# Output of a DFT surrogate

## cubic YPt₃(100)/rock-salt LiI(100)
ML-r2SCAN+rVV10 results
remark: this method failed a lab check
work per unit area to separate the interface into two free surfaces: 0.99 J m⁻²

## cubic ZnS(100)/cubic SnTe(110)
ML-r2SCAN+rVV10 results
remark: this method failed a lab check
work per unit area to separate the interface into two free surfaces: 0.55 J m⁻²

## fcc Cu(100)/tetragonal AgIn₅Se₈(001)
ML-r2SCAN+rVV10 results
remark: this method failed a lab check
work per unit area to separate the interface into two free surfaces: 1.11 J m⁻²

## fcc Ag(110)/413 MAX phase AlTi₄N₃(0001)
ML-r2SCAN+rVV10 results
remark: this method failed a lab check
work per unit area to separate the interface into two free surfaces: 3.28 J m⁻²

## cubic ScSe(100)/monoclinic B₄C(010)
ML-r2SCAN+rVV10 results
remark: this method failed a lab check
work per unit area to separate the interface into two free surfaces: 2.49 J m⁻²

## P63mc CdS(0001)A on I41/a BaMoO4(001)
ML-r2SCAN+rVV10 results
remark: this method failed a lab check
work per unit area to separate the interface into two free surfaces: 0.62 J m⁻²

## P21/m Nb2Se3(10-1) on Fm-3m La(111)
ML-r2SCAN+rVV10 results
remark: this method failed a lab check
work per unit area to separate the interface into two free surfaces: 1.99 J m⁻²

## P63/mmc RhTe(10-10) on Fd-3m Y2Ti2O7(100)
ML-r2SCAN+rVV10 results
remark: this method failed a lab check
work per unit area to separate the interface into two free surfaces: 0.47 J m⁻²